- LiAg2VSe4 [I-4]: ML-r2SCAN+rVV10 hole effective mass in the ab plane 1.03 m_0